Estimates only: a machine-learned model predicted what each named method would give, and no value below is a calculation or measurement. Some random noise has been added.

What does ML-r2SCAN give for the relaxed separation energy per unit area of the Pb (001)-on-TaSi2 (11-21) (C40 type) interface carrying an amount of O equivalent to 0.30 ML (remark: not checked against measurements)? about 0.8 J/m².
Modelling B-terminated ZrB2 (0001) (aluminium diboride type) coated with Ru (0001), with O impurities at 1.4e15 cm⁻² at the boundary (remark: not checked against measurements) with ML-r2SCAN, one finds that the work of separation (relaxed separated slabs minus the joined interface, per unit area, with the impurity on its preferred side) is 0.6 J/m².
Note that the ML-r2SCAN relaxed film-substrate work of separation for the La (111)/Ti2N (101) (anti-rutile type) junction incorporating 2.6 atoms of F per square nanometre (remark: not checked against measurements) is 1.8 J/m².
For reference, the ML-r²SCAN+rVV10 work of adhesion (energy per area to part the interface into relaxed surfaces, leaving the impurity where the energy is lower) for the Cu (111)/TiN (001) (rock salt type) junction incorporating a sheet density of 5.6e14 S atoms per cm² (remark: this method has passed no lab check, and failed one on pairs that react) is 1.4 J/m².
In the case of the interface between Al3Sc (111) and ZrC (001) (rock salt type) containing 8.3 atoms of Zr per square nanometre (remark: not checked against measurements), the film-substrate work of separation (including relaxation, with the impurity remaining on the surface where it is more stable) from ML-r2SCAN is 2.6 J/m².
Note on AlF3 (01-12) (rhombohedral trifluoride type) coated with Au (001), with N at an areal density of 4.2 nm^-2 at the boundary (remark: not checked against measurements): relaxed work of separation (impurity left on the energetically preferred surface) with ML-r2SCAN is about 0.09 J/m².
Checked the ML-r2SCAN separation energy per unit area (after relaxation, impurity kept on the side that minimizes the energy) for Co (0001)/SiO2 (101) (α-cristobalite structure) with C impurities at 9.8e14 cm⁻² between film and substrate (remark: not checked against measurements) and got 0.0 J/m².
Entry for a film of Pd (111) on ZrO2 (101) (tetragonal zirconia structure) with 0.29 ML of C at the interface (remark: this method failed a lab check: a work of adhesion's change between two substrates): ML-r²SCAN+rVV10 work of separation (relaxed separated slabs minus the joined interface, per unit area, with the impurity on its preferred side) = 1.2 J/m².
Here the work of separation (relaxed separated slabs minus the joined interface, per unit area, with the impurity on its preferred side) for an overlayer of Bi (0001) on NiSi (011) (MnP type) with a sheet density of 6.8e14 Cl atoms per cm² at the buried interface (remark: this method has passed no lab check, and failed one on pairs that react) is given by ML-r²SCAN+rVV10 as about 0.4 J/m².
Checked the ML-r²SCAN+rVV10 relaxed work of separation (cost per unit area of detaching the film, with the impurity on the more favourable face) for Pd (111) deposited over H at an areal density of 9.9 nm^-2 on ZnO (10-10) (wurtzite type) (remark: this method failed a lab check: a work of adhesion's change between two substrates) and got 1.46 J/m².
Property: relaxed separation energy per unit area; system: the interface between In (101) and CoSi2 (110) (fluorite type) containing 9.0e14 Cl atoms per square centimetre (remark: not checked against measurements); ML-r2SCAN value: about 0.4 J/m².
